Predictions of a model fitted to DFT for materials that may not exist (not first-principles results)

Calculations on a cubic perovskite thallium magnesium fluoride(211) slab with ML-r²SCAN+rVV10 yield an ionization energy of 6.9 eV.
With ML-r2SCAN, we obtain for a Be4SiO3N2(112) slab (I-4m2) an ionization energy of 6.0 eV.
With ML-r2SCAN, we obtain for an Ag3CuBe2Si2Se8(101) slab (P-4) an ionization energy of 5.5 eV.
With ML-r2SCAN, we obtain for the (11-20) surface of Sr3AgSbO6 (R-3c) an ionization energy of 3.5 eV.
With ML-r2SCAN, we obtain for a Li3YMn2W2N6(010) slab (Pc) an ionization energy of 3.0 eV.
With ML-r2SCAN, we obtain for a Li3Be3As2P(001) slab (P4/nmm) an ionization energy of 3.1 eV.
Calculations on the (001) surface of Sm3Ag3Sn3GeS12 (P-42m) with ML-r2SCAN (remark: 4f levels left out) yield an ionization energy of 5.4 eV.
With ML-r2SCAN, we obtain for the (110) surface of TiRhSb (F-43m) an ionization energy of 4.3 eV.